Machine-learning estimates, not calculations

| compound | functional | remark | interfacial work of separation [J m⁻²] |
|---|---|---|---|
| P63/mmc Os(10-11) on C2/c SrAl4O7(110) | ML-predicted r2SCAN+rVV10 | this method failed a lab check: work of separation | 1.91 |
| orthorhombic BaAg$_{2}$ (112) grown on orthorhombic Zn$_{2}$SnO$_{4}$ (001) [spinel (100)] | ML-predicted r2SCAN+rVV10 | this method failed a lab check: work of separation | 1.77 |
| orthorhombic NiSi (001) grown on aragonite-type LaBO$_{3}$ (101) | ML-predicted r2SCAN+rVV10 | this method failed a lab check: work of separation | 1.08 |
| cubic Ir (100) grown on orthorhombic TcP$_{3}$ (100) | ML-predicted r2SCAN+rVV10 | this method failed a lab check: work of separation | 4.34 |
| WSi$_{2}$ (001)/Re (0001) interface | ML-predicted r2SCAN+rVV10 | this method has passed no lab check, and failed one on pairs that react | 4.67 |
| cubic ZrRu (110) grown on orthorhombic YBO$_{3}$ (100) | ML-predicted r2SCAN+rVV10 | this method failed a lab check: work of separation | 1.78 |
| B$_{27}$-TiB (001) grown on orthorhombic LaRh (010) | ML-predicted r2SCAN+rVV10 | - | 2.32 |
| C15 YPt$_{2}$ (111) grown on trigonal CaMg$_{2}$Bi$_{2}$ (0001) | ML-predicted r2SCAN+rVV10 | this method failed a lab check: work of separation | 1.7 |
| tetragonal Y$_{2}$BiO$_{2}$ (101) grown on tetragonal CuBSe$_{2}$ (110) | ML-predicted r2SCAN+rVV10 | this method failed a lab check: work of separation | 0.74 |
| P63/mmc Nb2AlC(0001) on P213 CoSi(111) | ML-predicted r2SCAN+rVV10 | - | 5.16 |
| hexagonal Pd$_{2}$Ge (10$\bar{1}$0) grown on cubic TiN (100) | ML-predicted r2SCAN+rVV10 | - | 1.92 |
| Pm-3m ErMg(100) on P4/mbm RbAlF4(001) | ML-predicted r2SCAN+rVV10 | this method failed a lab check: work of separation | 0.37 |